Approximate values from a learned model for possibly hypothetical materials (not first-principles results).

At the ML-r²SCAN+rVV10 level, the barium sulfate (001) (baryte type)/CuZn(110) interface (remark: this method failed a lab check) shows a work of adhesion (capped at twice the metal surface energy) of 0.412 J/m2.